1. C$_{13}$H$_{21}$NaO$_4$ (P1): ML-r²SCAN+rVV10 B$_0$ 12.5 GPa
2. La12Ni6O25 (C222): ML-r2SCAN B$_0$ 149 GPa
3. Mn$_2$GaCu$_3$Sc$_3$ (P-62m): ML-r2SCAN B$_0$ 92 GPa
4. Mg5Ti2Bi2C3N6 (P-3m1): ML-r2SCAN B$_0$ 84 GPa
5. Ni$_{17}$Cr$_6$Ge$_4$Si$_3$ (Fmm2): ML-r2SCAN B$_0$ 186 GPa
6. CaZnPdBi (I4/mmm): ML-r²SCAN+rVV10 B$_0$ 57 GPa
7. NaTlYInSe4 (C2/m): ML-r2SCAN B$_0$ 41.9 GPa
8. LaMg$_2$AsO$_6$ (C2/m): ML-r2SCAN B$_0$ 149 GPa
9. Au$_6$BiSn$_3$Ra$_6$ (Fmm2): ML-r2SCAN B$_0$ 36.8 GPa
10. Cu$_4$BaTe$_4$ (I4/m): ML-r2SCAN B$_0$ 46.7 GPa
11. Pd$_2$SO$_3$F$_2$ (Pnma): ML-r²SCAN+U B$_0$ 47.2 GPa
12. PbPt2In4O11 (I4/mmm): ML-r2SCAN B$_0$ 186 GPa
13. GaAl$_{10}$GeSe$_8$ (P-3m1): ML-r2SCAN B$_0$ 24.8 GPa
14. ScSr$_2$SbO$_6$ (I4/m): ML-r²SCAN+rVV10 B$_0$ 162 GPa
15. Dy4GeSe3 (I4/mmm): ML-r2SCAN B$_0$ 81 GPa
16. Zr$_5$Ge$_3$ (P6$_3$/mcm): ML-r2SCAN B$_0$ 130 GPa
17. Pt$_3$Ba$_5$Te$_8$ (R-3m): ML-r²SCAN+rVV10 B$_0$ 39.4 GPa
18. Sn$_7$Ca$_{24}$Ni (Imm2): ML-r2SCAN B$_0$ 29.4 GPa
19. Ga$_6$Zn$_2$LaGe$_5$P (Amm2): ML-r2SCAN B$_0$ 71 GPa
20. GaYCl$_3$F$_3$ (Immm): ML-r2SCAN B$_0$ 33.5 GPa
21. NdCo2Ge2 (I4/mmm): ML-PBEsol B$_0$ 132 GPa
22. AuPtSrGe$_2$ (C2/m): ML-r2SCAN B$_0$ 88 GPa
23. Ga$_4$CoMg (Pmma): ML-r2SCAN B$_0$ 89 GPa
24. Rb$_3$Br$_2$Cl (I4/mmm): ML-r²SCAN+rVV10 B$_0$ 15.7 GPa